Within ML-r2SCAN, an amorphous SiO2/HfO2 stack with an oxide layer whose cations are 75% praseodymium and 25% lithium (remark: a learned potential made the glass; this method failed a lab check; the HfO2 is largely crystalline) is found to have a shift in threshold voltage of -0.718 V.